Crystal; Space group; Theory; Specific surface energy [J m-2]
(112) ZrNbNi6 surface; P4/mmm, No. 123; ML-r2SCAN; 2.11